# ML estimates for known or invented materials

When tetragonal Cd2OS in P-4m2, tetragonal is calculated with ML-r2SCAN+rVV10 and r2SCAN, the maximum longitudinal piezoelectric voltage coefficient is 132 mV m/N.
We ran ML-r2SCAN on tetragonal InBiTeO6 in I-4, tetragonal and found that its maximum longitudinal piezoelectric voltage coefficient is 34 mV m/N.
When rhombohedral Al4CdSb4S in R3m, rhombohedral is calculated with ML-r2SCAN+rVV10 and r2SCAN, the maximum longitudinal piezoelectric voltage coefficient is 14 mV m/N.
We ran ML-r2SCAN+rVV10 and r2SCAN on tetragonal Ag2CuGa2AlI12 in I-4, tetragonal and found that its maximum longitudinal piezoelectric voltage coefficient is 82 mV m/N.
We ran ML-r2SCAN+rVV10 and r2SCAN on Cd2SeTe in P-4m2 and found that its maximum longitudinal piezoelectric voltage coefficient is 45 mV m/N.
We ran ML-r2SCAN on BiInWS6 in P321 and found that its maximum longitudinal piezoelectric voltage coefficient is 32 mV m/N.
We ran ML-r2SCAN+rVV10 and r2SCAN on hexagonal Ca3La3As4P2 in P-62m, hexagonal and found that its maximum longitudinal piezoelectric voltage coefficient is 14 mV m/N.
When monoclinic SbOI3 in C2, monoclinic is calculated with ML-r2SCAN+rVV10 and r2SCAN, the maximum longitudinal piezoelectric voltage coefficient is 212 mV m/N.
When WOCl4 in I4 is calculated with ML-r2SCAN+rVV10 and r2SCAN, the maximum longitudinal piezoelectric voltage coefficient is 230 mV m/N.
We ran ML-r2SCAN on tetragonal LiSb4F13 in I-4, tetragonal and found that its maximum longitudinal piezoelectric voltage coefficient is 134 mV m/N.
We ran ML-r2SCAN+U and HSE06 on CaLaAlWO6 in P1 and found that its maximum longitudinal piezoelectric voltage coefficient is 9 mV m/N.
When trigonal ScLaTeO6 in P312, trigonal is calculated with ML-r2SCAN, the maximum longitudinal piezoelectric voltage coefficient is 14 mV m/N.
When BaZnS2 in I-42d is calculated with ML-r2SCAN, the maximum longitudinal piezoelectric voltage coefficient is 90 mV m/N.
When orthorhombic MgS2 (magnesium sulfide) in Pna21, orthorhombic is calculated with ML-r2SCAN, the maximum longitudinal piezoelectric voltage coefficient is 46 mV m/N.
We ran ML-r2SCAN on rhombohedral Ga2SrP2O7 in R32, rhombohedral and found that its maximum longitudinal piezoelectric voltage coefficient is 29 mV m/N.
We ran ML-r2SCAN+U and HSE06 on trigonal ZrFeAsO6 in P312, trigonal and found that its maximum longitudinal piezoelectric voltage coefficient is 5 mV m/N.